A machine-learned model estimated all of the following values to approximate the stated functional; they are not calculations or measurements. Some random noise has been added.

In estimated r2SCAN+rVV10, the relaxed work of adhesion associated with the NiAl(110)/YF3(010) (β-YF3 structure) boundary decorated with Cr impurities at 9.6e14 cm⁻² (remark: this method failed a lab check: a work of adhesion's change between two substrates) is 0.81 J m⁻².
The estimated DFT (r2SCAN) result for the segregation energy (minimum dopant energy over interface sites minus its energy within the semiconductor) of Sb at a site normally held by Si at the buried interface of a-Al2Hf2O7-covered Si(001) (remark: an idealized interface; a learned potential made the glass) is -0.35 eV.
Note on S on O's site next to interstitial Sc in monoclinic HfO2 (P21/c): binding energy (positive if they attract) (between neutral defects) with estimated hybrid DFT (HSE06) is 0.6 eV.
Estimated DFT (r2SCAN) | an interface holding 13.3 atoms of F per square nanometre between Au(111) and IrO2(110) (rutile structure) (remark: not checked against measurements) | work of adhesion (energy per area to part the interface into relaxed surfaces, leaving the impurity where the energy is lower) | 1.5 J m⁻²
The predicted relaxed separation energy per unit area for the interface between Nb(110) and HfSiO4(101) (zircon structure) containing Cl at a dose of 9.7e14 cm^-2 (remark: this method failed a lab check: a work of adhesion's change between two substrates), using estimated r2SCAN+rVV10, is 0.2 J m⁻².
Within the estimated DFT (r2SCAN) approximation, the dopant segregation energy (positive if the dopant prefers the semiconductor interior to every interface site) for Se substituting for Si at the boundary between Si(111) and a film of PdH (remark: an idealized interface) takes the value -2.4 eV.
Within the estimated hybrid DFT (HSE06) approximation, the binding energy of the complex (positive means attraction) for neutral defects for the chromium-vacancy pair (Cr_Si–V_Ge) in zinc-blende SiGe (F-43m, cubic, chemically ordered alloy) takes the value 1.84 eV.
The association energy for neutral pair from neutral constituents (energy cost of separating the pair) for a defect pair of a Zn interstitial and Ba on the In site in indium gallium zinc oxide (P2/m, an ordered alloy), according to estimated hybrid DFT (HSE06), is 2.6 eV.
In this work, the relaxed work of adhesion for SrHfO3(001) (orthorhombic perovskite structure) covered first with 7.4 atoms of Al per square nanometre and then with RuAl(110) (remark: not checked against measurements) at the estimated DFT (r2SCAN) level is about 1.68 J m⁻².
With exchange and correlation described by estimated hybrid DFT (HSE06), the Eb for neutral defects (> 0 is attractive) for the Bi-Pd pair (Bi_{Ge}–Pd_{i}) in zinc blende Si0.5Ge0.5 (modeled as an ordered alloy) is about 0.4 eV.
With the estimated DFT (r2SCAN) functional, the interfacial work of separation for the Sn(100)/B-terminated ScB2(11-21) (aluminium diboride structure) stack with 1.1e15 C atoms per square centimetre between the layers (remark: not checked against measurements) works out to 0.3 J m⁻².
Q: What is the estimated hybrid DFT (HSE06) binding energy (neutral pair relative to its separate neutral parts, positive if bound) for the Zr_Mo substitutional defect with Cd substituting for Mo as its nearest neighbour in monolayer MoSe2? A: about 1.4 eV.
The estimated hybrid DFT (HSE06) defect-pair binding energy (all species neutral, positive for attraction) for vanadium occupying one Mo site next to one Br atom in place of a host Se atom in monolayer MoSe2 is 1.8 eV.
Note that the estimated hybrid DFT (HSE06) incremental interstitial binding energy for the Nb_i defect bound to a cluster of four P substituted next to a vacancy in α-Ge (remark: all defects neutral) is 2.96 eV.
Q: What is the estimated hybrid DFT (HSE06) E_bind (neutral defects, energy cost of separating the pair) for the gold-chlorine pair (Au_{Zr}–Cl_{i}) in zircon-type ZrSiO4? A: about 3.1 eV.
